Machine-learning estimates, not calculations

ML-r2SCAN+rVV10 run on GeTe(110) (Fm-3m) on top of CsPbF3(110) (Pm-3m) finished: work per unit area to separate the interface into two free surfaces = 0.35 J/m²